crystal & symmetry & system & theory & remark & result \\
\hline
Cu2In4La & P42/mnm, no. 136 & - & ML-r²SCAN & - & bulk modulus 72 GPa \\
K2PtCl4(111)/BeO(11-20) junction & - & - & ML-r2SCAN+rVV10 & this method failed a lab check & work of separation 0.3 J/m2 \\
crystalline Rh/amorphous Al2O3, interfacial oxygen 2 nm⁻² & - & - & ML-r²SCAN & a learned potential made the glass; this method failed a lab check & effective work function (EWF) 5.5 eV \\
La2Si2O7(001) on top of MgS(100) & - & - & ML-r2SCAN+rVV10 with HSE06 band edges & - & valence band lineup (La2Si2O7 measured from MgS) -2.2 eV \\
Ir28SnFe3Zn2Sc6 & P4/mmm, no. 123 & - & ML-r²SCAN & - & estimated E_g 0.0 eV \\
monolayer SnO on RuO2(110) & - & - & ML-r2SCAN+rVV10 with HSE06 band edges & this method failed a lab check & n-type barrier height 2.3 eV \\
MoP(10-11) on an InSb(100) substrate & - & - & ML-r2SCAN+rVV10 with HSE06 band edges & this method failed a lab check & n-type barrier height -0.1 eV \\
Cr4Zn4Na2SiO16F6 & P-1, no. 2 & - & ML-r2SCANh & without LO-TO splitting & highest-frequency Γ mode without LO–TO splitting 1066 cm-1 \\
VBa3BS7 & Pnma, no. 62 & - & ML-r2SCAN+rVV10, without spin-orbit coupling, averaged at 300 K, over all directions & - & avg. m_h* 1.6 m0 \\
Al3Co20B6 & Fm-3m, no. 225 & neutral Al vacancy, Al-rich conditions & ML-r²SCAN & - & formation energy 2.4 eV \\
Ga5Sc3Dy2 & P4mm, no. 99 & - & ML-r²SCAN & - & unscreened plasma frequency ω_p from the r²SCAN functional 3.2 eV \\
Hf3Co8Pd & R3m & - & ML-r²SCAN & - & heat of formation -0.3 eV per atom \\
Ag8TeSF4 & Pmm2 & - & ML-PBEsol+U & - & optical permittivity ε_opt 7.6 \\
Ga10CaO16 & R3m, no. 160 & (11-20) facet & ML-r²SCAN & - & ΔE_F* (r2SCAN) 0.3 eV \\
amorphous Ta0.7Y0.3O2.2 on GaN & - & - & ML-r2SCAN with hybrid band edges & a learned potential made the glass; this method failed a lab check & electron injection barrier 1.5 eV \\
amorphous Dy0.6Hf0.4O1.7/GaN & - & - & ML-r2SCAN with hybrid band edges & a learned potential made the glass; this method failed a lab check; 4f levels left out & electron injection barrier 1.6 eV \\